Machine-learning estimates, not calculations

HfO2 in Pca21, interstitial As diffusion, polar orthorhombic, charge +3; ML-estimated r2SCAN; migration barrier 2.15 eV
Si2N2O in Cmc21, Fe atom at an interstitial site with charge +3, orthorhombic; ML-predicted r2SCAN; activation energy for migration 0.74 eV
orthorhombic YF3, As on the F site paired with a F vacancy with charge -1; ML-r2SCAN; migration energy 1.66 eV
zinc-blende InP, Nb interstitial with charge +4; ML-HSE06; migration enthalpy 2.13 eV
Al2O3, +2 state of interstitial Ge, θ-phase; ML-predicted r2SCAN; rate-limiting migration barrier 0.83 eV
Ga2O3 in C2/m, interstitial B atoms, q = +1, β-phase; ML-HSE06; rate-limiting migration barrier 1.36 eV
quartz-type GeO2, W(i) carrying total charge +3; ML-HSE06; migration barrier 1.41 eV
ZnSe in F-43m, Ge migration by the interstitial mechanism, zinc-blende, charge +2; estimated r2SCAN; migration barrier 0.75 eV
GaP in F-43m, +3 state of Lu atom at an interstitial site, zinc-blende; estimated r2SCAN; migration enthalpy 1.67 eV
In0.5Ga0.5As, with In and Ga in alternate (001) planes (the real alloy is mostly random), 0 state of Fe interstitial; estimated r2SCAN; activation energy for migration 0.29 eV
4H-SiC, N_i(-2); ML-estimated r2SCAN; migration barrier 2.29 eV
ZnTe in F-43m, interstitial S diffusion, zinc-blende, charge -2; ML-estimated r2SCAN; rate-limiting migration barrier 1.21 eV
AlN in P63mc, Pd interstitial in the +2 charge state, wurtzite; estimated HSE06; migration barrier 1.58 eV
ZrO2 in P21/c, -6 state of Ca substituting Zr and migrating via a Zr vacancy, monoclinic; surrogate r2SCAN; energy barrier for diffusion (excluding formation) 2.45 eV
La2O3 in P-3m1, vacancy-mediated Se diffusion, hexagonal, on O's site, paired with a vacancy of O, charge +2; ML-HSE06; activation energy for migration 1.79 eV
TiO2 in I41/amd, migration of interstitial In, anatase, charge +1; ML-estimated r2SCAN; hopping barrier for long-range diffusion 0.91 eV
Sc2O3, Lu_Sc bound to a nearest-neighbour Sc vacancy, q = -3, bixbyite; ML-predicted HSE06; energy barrier for diffusion (excluding formation) 2.87 eV
Y3Al5O12 in Ia-3d, vacancy-mediated As diffusion, garnet, on O's site, paired with a vacancy of O, charge +3; surrogate r2SCAN; migration barrier 2.04 eV
bixbyite In2O3, interstitially diffusing W in charge state +4; estimated r2SCAN; hopping barrier for long-range diffusion 1.64 eV
TaC in Fm-3m, Na on Ta moving with a neighbouring V_Ta, rock-salt; estimated r2SCAN; hopping barrier for long-range diffusion 4.41 eV
zircon, ZrSiO4, Cl_O–V_O complex, q = +1; ML-estimated r2SCAN; rate-limiting migration barrier 4.14 eV
ZnS in F-43m, migration of interstitial Se, zinc-blende, charge +2; ML-estimated r2SCAN; migration barrier 1.05 eV
HfSiO4 in I41/amd, interstitially diffusing Ni with charge +1, zircon-type; ML-r2SCAN; kinetic barrier to long-range diffusion 0.48 eV
AlAs in F-43m, interstitial P atoms [+1], zinc-blende; estimated r2SCAN; diffusion barrier 0.87 eV
SnO2 in P42/mnm, Ga atom at an interstitial site in charge state +1, rutile; surrogate r2SCAN; energy barrier for diffusion (excluding formation) 0.61 eV
CdTe in F-43m, Mo_i, q = +2, zinc-blende; surrogate r2SCAN; migration enthalpy 0.86 eV
TiSi2 in Fddd, Mn on Si moving with a neighbouring V_Si, C54; ML-estimated r2SCAN; hopping barrier for long-range diffusion 1.16 eV
fcc Au, Be_Au–V_Au complex; estimated r2SCAN; migration energy 0.37 eV
SnO in P4/nmm, Re atom at an interstitial site with charge +2, tetragonal; surrogate r2SCAN; rate-limiting migration barrier 1.16 eV